Estimates, from a fitted model

# ML-estimated band gap E_g [eV]; ML-estimated Young's modulus [GPa]
EuMg2As1.6Sb0.4, 1.02 80
AgSb(AsSe3)2, 1.28 34
AsOsTe, 0.69 230
HS2Yb, 2.66 67
Pr0.8Yb0.2P3O9, 7.18 80
CsMnSeBr, 2.90 22
Cs2Ba2.25Sr0.75P4O14, 6.52 52
Li4.4Al0.6TeO6, 4.96 150